Machine-learning estimates for real and hypothetical materials (not first-principles results).

amorphous Si₀.₈₃Mg₀.₁₇O₁.₈₃ / an ML model of a learned potential / mass density: 2.3 g/cm3
amorphous SiTaScOxNy (Si:Ta:Sc = 74:20:6, O:N = 61:39) / an ML model of a learned potential / mass density: 3.9 g/cm3
amorphous SiLaTiOxNy (Si:La:Ti = 60:34:6, O:N = 65:35) / an ML model of a learned potential / mass density: 4.2 g/cm3
amorphous SiScSrOxNy (Si:Sc:Sr = 50:43:7, O:N = 67:33) / an ML model of a learned potential / mass density: 3.3 g/cm3
amorphous Sb90Ti10 oxide / an ML model of a learned potential / mass density: 4.4 g/cm3
amorphous Ge₀.₁₈Sb₀.₂₁Se₀.₆₁ / an ML model of a learned potential / mass density: 4.7 g/cm3
amorphous Si76La16Ta8 oxide / an ML model of a learned potential / mass density: 3.2 g/cm3
amorphous La64Si36 oxynitride with 40% N / an ML model of a learned potential / mass density: 5.3 g/cm3
amorphous Si₀.₅₉Ta₀.₂₄Y₀.₁₇O₂.₀₃₅ / an ML model of a learned potential / mass density: 4.0 g/cm3
SiYMgOx glass (Si:Y:Mg = 77:12:11) / an ML model of a learned potential / mass density: 2.6 g/cm3
amorphous Ga₀.₁₂Ge₀.₁₈S₀.₇ / an ML model of a learned potential / mass density: 2.6 g/cm3
amorphous Ga₀.₃₅Se₀.₆₅ / an ML model of a learned potential / mass density: 4.5 g/cm3